rhombohedral AlScSe3 [R3m, no. 160]
functional: ML-DD-RSH-CAM with spin-orbit coupling
predicted energy gap: 2.23 eV

InGa3S5 [R-3]
functional: ML-HSE06
predicted energy gap: 2.84 eV